compound, symmetry, case, functional, remark, result
a-Si0.5Ta0.25Sr0.16Ti0.09O1.96, -, -, an ML model of a learned potential, -, density ρ 4.07 g/cc
Ga2GeO5, I41/amd, -, ML-r2SCAN meta-GGA, -, estimated band gap Eg 3.28 eV
Na3As, P63cm, "As/Na site exchange, charge: 0", ML-r²SCAN+rVV10, -, close anti-site pair energy 2.74 eV
Mg2RuPt9, P4/mmm, "Pt migration by the vacancy mechanism, path: the easiest", ML-r²SCAN on a learned potential's paths, -, barrier height for migration 1.62 eV
LiCs2ScF6, Fm-3m, (110) surface, ML-r2SCAN meta-GGA, -, surface energy γ 0.32 J/m2
ZnFe2SnO6, R3, "vacancy-mediated O self-diffusion, ion charge: -2, path: the easiest", ML-r²SCAN on a learned potential's paths, -, barrier height for migration 1.06 eV
La0.5Y0.5AlO3/NaNbO3 on KNbO3(001), -, -, an ML model of a dielectric-dependent hybrid + SOC, this method failed a lab check, Ev(first layer) - Ev(second layer) -0.22 eV
TiAu4Al8, I4/mmm, -, ML-r2SCAN meta-GGA, -, plasma frequency 3.58 eV